Calculated results with some random noise added

With approximate HSE06, we obtain for the nearest-neighbour pair of Si occupying one Al site and the Zr_Al substitutional defect in alpha-Al2O3 [R-3c] (remark: some electrons of Si_Al–Zr_Al(-3) may be the host's own) a transition level below conduction band (-2/-3) of 0.55 eV.
With approximate HSE06, we obtain for a vacancy on the O site in rutile GeO2 [P42/mnm] an energy of the +2/0 transition below the conduction band bottom of 2.03 eV.
Calculations on phosphorus in place of one silicon atom paired with substitutional zinc on the silicon sublattice in diamond cubic Si [Fd-3m] with approximate HSE06 (remark: at or just beyond a band edge in HSE06) yield a depth of the +1/0 level below the CBM of 1.14 eV.